Estimates for ideal, clean interfaces

| Compound | Theory | Remark | Work of separation [J/m²] |
|---|---|---|---|
| trigonal germanium dioxide (10$\bar{1}$0)/gadolinium tantalate (001) interface | estimated r2SCAN+rVV10 | - | 2.5 |
| PrPt$_{2}$(111)/rhenium(0001) interface | estimated r2SCAN+rVV10 | - | 3.96 |
| Pm-3m K3OI(100) on I-43d Sc4C3(100) | estimated r2SCAN+rVV10 | - | 1.95 |
| zirconium dodecaboride (100)/boron suboxide (01$\bar{1}$2) interface | estimated r2SCAN+rVV10 | this method failed a lab check: work of separation | 4.23 |
| Pm-3m ScAl3(100) on P63/mmc Sr(10-10) | estimated r2SCAN+rVV10 | - | 1.56 |
| zirconium disilicide (021)/tetragonal barium titanate (110) interface | estimated r2SCAN+rVV10 | this method failed a lab check: work of separation | 1.31 |
| hexagonal boron nitride (0001)/Na$_{3}$OCl(110) interface | estimated r2SCAN+rVV10 | - | 0.23 |
| KErTe$_{2}$(10$\bar{1}$4)/RbDyO$_{2}$(10$\bar{1}$1) interface | estimated r2SCAN+rVV10 | - | 0.48 |